formula	symmetry	case	method	barrier height for migration [eV]
GeO2	Pbca	O migration by the vacancy mechanism, charge: -2, path: the easiest	ML-r2SCAN on a learned potential's paths	1.3
monoclinic NiU$_2$Li$_6$Na$_2$Rb$_2$Br$_{20}$	C2, no. 5	migration of the bromine vacancy, ion charge: -1, path: the easiest	ML-r2SCAN+U+rVV10 on a learned potential's paths	0.5
NdNiSnH	Pnma	H migration by the vacancy mechanism, path: the easiest	ML-r2SCAN on a learned potential's paths	1.0
NaNbO3	R3c	Na migration by the vacancy mechanism, charge: 1, path: the easiest	ML-r2SCAN on a learned potential's paths	1.3
triclinic TiMgCuO$_4$	P$\bar{1}$, no. 2	$\mathrm{O_{i}}$ migration, ion charge: 2, path: the easiest	ML-HSE06 on a learned potential's paths	0.9
MnS	Fm-3m	S migration by the vacancy mechanism, charge: -2, path: the easiest	ML-HSE06 on a learned potential's paths	1.5
tetragonal HfMg$_2$O$_4$	P4$_1$22, no. 91	$\mathrm{Mg_{i}}$ migration, ion charge: 2, path: the easiest	ML-HSE06 on a learned potential's paths	0.6
rhombohedral Sn$_5$Zn$_3$Sc$_6$Li$_6$O$_{25}$	R3, no. 146	migration of the zinc vacancy, ion charge: 2, path: the easiest	ML-HSE06 on a learned potential's paths	1.3
tetragonal VScSi	P4/nmm, no. 129	migration of the silicon vacancy, path: the easiest	ML-r2SCAN on a learned potential's paths	1.7
tetragonal Ag$_2$Sr$_2$TeSF$_2$	P4mm, no. 99	migration of the silver vacancy, ion charge: 1, path: the easiest	ML-HSE06 on a learned potential's paths	0.0
orthorhombic IrNi$_6$Mo$_2$	Fmmm, no. 69	migration of the iridium vacancy, path: the easiest	ML-r2SCAN on a learned potential's paths	2.3
Li2GeO3	Cmc21	O migration by the vacancy mechanism, charge: 2, path: the easiest	ML-r2SCAN on a learned potential's paths	0.9
rhombohedral SiSb$_2$Te$_4$	R$\bar{3}$m, no. 166	migration of the tellurium vacancy, ion charge: -2, path: the easiest	ML-r2SCAN+rVV10 on a learned potential's paths	1.0
SnMo7	P-43m	Mo migration by the vacancy mechanism, path: the easiest	ML-r2SCAN on a learned potential's paths	1.5
orthorhombic CuSr$_2$O$_3$	Immm, no. 71	migration of the oxygen vacancy, ion charge: -2, path: the easiest	ML-HSE06 on a learned potential's paths	1.1
ZnTe	-	migration of the zinc vacancy, ion charge: 2, path: the easiest	ML-HSE06 on a learned potential's paths	1.3
orthorhombic K$_8$As$_2$Te	Immm, no. 71	migration of the potassium vacancy, ion charge: 3, path: the easiest	ML-HSE06 on a learned potential's paths	0.2
hexagonal Pd$_6$Co$_6$Mg	P6/mmm, no. 191	migration of the cobalt vacancy, path: the easiest	ML-r2SCAN on a learned potential's paths	1.0
monoclinic V$_2$CaO$_6$	C2/m, no. 12	$\mathrm{Ca_{i}}$ migration, ion charge: 2, path: the easiest	ML-r2SCAN on a learned potential's paths	0.6
CaPdBC	P4/nmm	Ca migration by the vacancy mechanism, path: the easiest	ML-r2SCAN on a learned potential's paths	1.2
monoclinic Ta$_2$MnCa$_2$O$_8$	C2/c, no. 15	$\mathrm{Ca_{i}}$ migration, ion charge: 2, path: the easiest	ML-r2SCAN+U on a learned potential's paths	0.9
orthorhombic SrSi$_2$	Pnma, no. 62	migration of the strontium vacancy, path: the easiest	ML-HSE06 on a learned potential's paths	1.1
Li2PaNbO6	R3	Li migration by the vacancy mechanism, charge: 1, path: the easiest	ML-r2SCAN on a learned potential's paths	1.2
monoclinic Sc$_2$BaTe$_4$	P2/m, no. 10	migration of the scandium vacancy, ion charge: 1, path: the easiest	ML-HSE06 on a learned potential's paths	1.3
monoclinic Pd$_3$Y$_2$Se$_6$S$_3$	C2, no. 5	$\mathrm{Se_{i}}$ migration, path: the easiest	ML-HSE06 on a learned potential's paths	0.5
orthorhombic BaBiO$_4$Sc	Pnma, no. 62	migration of the barium vacancy, ion charge: 2, path: the easiest	ML-r2SCAN on a learned potential's paths	2.6
Na2ZrTe3	C2/m	Na migration by the vacancy mechanism, charge: 1, path: the easiest	ML-r2SCAN on a learned potential's paths	0.6
rhombohedral Cu$_2$Rh$_7$Sr$_3$	R$\bar{3}$m, no. 166	$\mathrm{Sr_{i}}$ migration, path: the easiest	ML-r2SCAN on a learned potential's paths	0.7
Li4CrTi3S8	Cm	S migration by the vacancy mechanism, charge: -2, path: the easiest	ML-HSE06 on a learned potential's paths	1.2
orthorhombic Ti$_{11}$Si$_5$	Amm2, no. 38	$\mathrm{Si_{i}}$ migration, path: the easiest	ML-r2SCAN on a learned potential's paths	1.5
GeO	Pbcm	Ge migration by the vacancy mechanism, charge: 2, path: the easiest	ML-HSE06 on a learned potential's paths	0.7
cubic Hf$_3$TaN$_4$	Pm$\bar{3}$m, no. 221	migration of the nitrogen vacancy, path: the easiest	ML-r2SCAN on a learned potential's paths	2.5